Within ML-HSE06, a P_i center in cubic ordered In0.25Ga0.75P (P-43m) (remark: further charges may be stable) is found to have a (0/−1) CTL above the VBM of 1.32 eV.
A V_Sr center in orthorhombic SrHfSnS5 (Pbam) was studied in ML-HSE06 (remark: further charges may be stable), where its (0/−1) CTL above the VBM equals 0.54 eV.
Within ML-r2SCAN with HSE06 band edges, a Li_Mg center in orthorhombic Mg3WN4 (Pmn21) (remark: further charges may be stable) is found to have a (0/−1) CTL above the VBM of 0.77 eV.
Within ML-r2SCAN with HSE06 band edges, a V_S center in trigonal Ca2MgSeS2 (P3m1) (remark: further charges may be stable) is found to have a (0/−1) CTL above the VBM of 3.38 eV.
Ag vacancy in Ag2SnGeS4 (Pmn21) was studied in ML-HSE06 (remark: further charges may be stable), where its (0/−1) CTL above the VBM equals 0.05 eV.
A H_i center in monoclinic LiCuCO3 (P21/c) was studied in ML-r2SCAN with HSE06 band edges (remark: further charges may be stable), where its (0/−1) CTL above the VBM equals 1.60 eV.
Within ML-r2SCAN with HSE06 band edges, a Ni_Zn center in monoclinic CaZnSi2O6 (C2/c) (remark: further charges may be stable) is found to have a (0/−1) CTL above the VBM of 5.59 eV.
Ni on V's site in CaV2O6 (C2/m) was studied in ML-r2SCAN with HSE06 band edges (remark: further charges may be stable), where its (0/−1) CTL above the VBM equals 2.84 eV.
A N_Ti center in rhombohedral TiZnN2 (R3m) was studied in ML-r2SCAN+rVV10 with HSE06 band edges (remark: further charges may be stable), where its (0/−1) CTL above the VBM equals 1.31 eV.
A H_i center in rhombohedral YCuO2 (R-3m) was studied in ML-r2SCAN with HSE06 band edges (remark: further charges may be stable), where its (0/−1) CTL above the VBM equals 2.19 eV.
A Li_Zn center in monoclinic ZnWO3 (P21/c) was studied in ML-HSE06 (remark: further charges may be stable), where its (0/−1) CTL above the VBM equals 0.31 eV.
Ti vacancy in Zn5ZrTi4O15 (Cmm2) was studied in ML-HSE06 (remark: further charges may be stable), where its (0/−1) CTL above the VBM equals 1.22 eV.
Within ML-r2SCAN with HSE06 band edges, a Li_Cd center in tetragonal AgCd2GaS4 (I-42m) (remark: further charges may be stable) is found to have a (0/−1) CTL above the VBM of 0.27 eV.
A N_O center in tetragonal barium molybdate(VI) (I41/a) was studied in ML-r2SCAN with HSE06 band edges (remark: further charges may be stable), where its (0/−1) CTL above the VBM equals 2.55 eV.
A V_F center in rhombohedral rhodium(III) fluoride (R-3c) was studied in ML-DD-RSH-CAM (remark: further charges may be stable), where its (0/−1) CTL above the VBM equals 3.35 eV.
A Mg_Al center in tetragonal Cu2AlBSe4 (I-4) was studied in ML-r2SCAN with HSE06 band edges (remark: further charges may be stable), where its (0/−1) CTL above the VBM equals 0.07 eV.
Within ML-r2SCAN+rVV10 with HSE06 band edges, N on S's site in BePt4S5 (P-4m2) (remark: further charges may be stable) is found to have a (0/−1) CTL above the VBM of 0.39 eV.
A Sn_As center in orthorhombic ZnSiAsP (I212121) was studied in ML-r2SCAN with HSE06 band edges (remark: further charges may be stable), where its (0/−1) CTL above the VBM equals 0.77 eV.
Within ML-HSE06, As on Te's site in Nb2SiTe4 (P21/c) (remark: further charges may be stable) is found to have a (0/−1) CTL above the VBM of 0.08 eV.
Pb on Bi's site in Bi25GaO39 (P1) was studied in ML-r2SCAN with HSE06 band edges (remark: further charges may be stable), where its (0/−1) CTL above the VBM equals 0.80 eV.
A B_N center in monoclinic Ca4GeN4 (P21/c) was studied in ML-r2SCAN with HSE06 band edges (remark: further charges may be stable), where its (0/−1) CTL above the VBM equals 1.87 eV.
A Gd_Pd center in monoclinic Pd(GeO3)2 (P21/c) was studied in ML-HSE06 (remark: further charges may be stable; 4f levels left out), where its (0/−1) CTL above the VBM equals 0.37 eV.
Within ML-r2SCAN+rVV10 with HSE06 band edges, a Sb_Te center in tetragonal ordered AgIn0.5Ga0.5Te2 (I-4) (remark: further charges may be stable) is found to have a (0/−1) CTL above the VBM of 0.25 eV.
A N_S center in orthorhombic BaZnSnS4 (Fdd2) was studied in ML-r2SCAN+rVV10 with HSE06 band edges (remark: further charges may be stable), where its (0/−1) CTL above the VBM equals 1.22 eV.
Within ML-HSE06, a V_O center in trigonal PbPdTeO6 (P-31c) (remark: further charges may be stable) is found to have a (0/−1) CTL above the VBM of 1.81 eV.
Within ML-r2SCAN with HSE06 band edges, a Mn_Hf center in tetragonal Hf3SiO8 (I-42m) (remark: further charges may be stable) is found to have a (0/−1) CTL above the VBM of 2.07 eV.
A H_i center in monoclinic Zn3Mo2O9 (P21/m) was studied in ML-DD-RSH-CAM (remark: further charges may be stable), where its (0/−1) CTL above the VBM equals 5.63 eV.
Within ML-HSE06, an O_i center in orthorhombic CP2O6 (Pmna) (remark: further charges may be stable) is found to have a (0/−1) CTL above the VBM of 3.37 eV.
Within ML-DD-RSH-CAM, a Nb_W center in hexagonal ordered W0.5Mo0.5SeS (P-6m2) (remark: further charges may be stable) is found to have a (0/−1) CTL above the VBM of 0.06 eV.
A V_P center in monoclinic Ca18CuAg7P10 (P21/m) was studied in ML-HSE06 (remark: further charges may be stable), where its (0/−1) CTL above the VBM equals 0.70 eV.
A N_O center in tetragonal Ba2TiSi2O8 (P4bm) was studied in ML-DD-RSH-CAM (remark: further charges may be stable), where its (0/−1) CTL above the VBM equals 3.52 eV.